Values estimated by a neural network for real and hypothetical materials (not simulated directly)

When HfGeTe [No. 139] is calculated with ML-r2SCAN, the formation energy per atom is -0.72 eV atom⁻¹. When amorphous ZrS2 on 4H-SiC is calculated with ML-r2SCAN with hybrid band edges (remark: a learned potential made the glass; this method failed a lab check), the electron barrier height is 0.08 eV. When Li8BePo2F6 [No. 139] is calculated with ML-r2SCAN+rVV10, the formation energy per atom is -2.44 eV atom⁻¹. We ran ML-r2SCAN on Ga2SbS4 [No. 126] and found that its hole effective mass is 2.40 m_e. When NO2 [Pnma] is calculated with ML-r2SCAN+rVV10, the ε(0) is 4.88. When barium scandium copper oxide (Ba2ScCu3O7) [No. 115] is calculated with ML-r2SCAN (remark: without LO-TO splitting), the highest Γ-point phonon frequency is 621 cm⁻¹. When amorphous Ge20S57Te23 is calculated with an ML model of a learned potential, the mass density is 3.34 g/cc. When Sb2Te(0001) on top of V(100) is calculated with ML-r2SCAN+rVV10 (remark: this method failed a lab check), the ideal work of separation (W_sep) is 2.69 J/m².